Learned estimates of DFT results for materials that may not exist

| Formula | Symmetry | Method | Remark | Minimum phonon thermal conductivity [W/m-K] |
|---|---|---|---|---|
| In3Ir2AuAl3 | I-42m | ML-DFT (r2SCAN) | probably metallic, and in good metals electrons carry most of the heat | 0.692 |